Estimates, from a fitted model

ML-estimated second-order elastic constant C44 [GPa]:
ReRb$_{2}$Br$_{6}$: 7.3
SnCa$_{3}$S$_{4}$: 31.0
InVNb: 81
VGe$_{2}$: 101
Sc$_{3}$Ge$_{7}$: 60
CuCoCr: 106
NdIO: 14.8
BaP: 21.4
Mg$_{0.982}$Co$_{0.018}$O$_{2}$H$_{2}$: 22.7
Li$_{0.09}$Na$_{0.66}$Ba$_{0.1}$Nb$_{0.9}$Ti$_{0.25}$O$_{3}$: 49.9
MoF$_{2}$: 35.5
MoHfV: 45.4
LaRb$_{3}$Te$_{6}$: 8.6
TmNi2Ge2: 54
Ru$_{2}$Cu$_{2}$ZnRbF$_{15}$: 20.5
Co0.07Ni0.93: 130